This document contains no calculations or measurements, only machine-learned estimates of what each named method would give. Some random noise has been added.

If estimated HSE06 is used for a defect pair in rutile TiO2 with B at an interstitial site next to the O interstitial, the resulting binding energy (neutral pair relative to its separate neutral parts, positive if bound) is 2.59 eV.
The entry for Si on the N sublattice adjacent to an extra W atom between lattice sites in wurtzite GaN records the estimated HSE06 neutral-pair binding energy as 4.26 eV.
Property: pair stabilization energy (energy saved by combining two neutral defects into a neutral complex); system: the nearest-neighbour pair of Ni substituting for La and Sn on the Al sublattice in LaAlO3 (R-3c); estimated HSE06 value: 1.44 eV.
Density functional theory with estimated HSE06 puts the neutral-pair binding energy (positive when the pair is more stable than its separate neutral parts) for the nearest-neighbour configuration of one P atom in place of a host Si atom and Zr on the Si sublattice in hafnon, HfSiO4 at 0.56 eV.
Our estimated HSE06 estimate of the neutral binding energy (referenced to the two isolated neutral defects, positive if pairing is favoured) for the S-on-O substitution as a nearest neighbour of the W_i defect in Y2O3 is about 0.04 eV.
In estimated HSE06, the pair stabilization energy (energy saved by combining two neutral defects into a neutral complex) associated with Sb occupying one Zr site as a nearest neighbour of P substituting for O in ZrO2 is 3.4 eV.
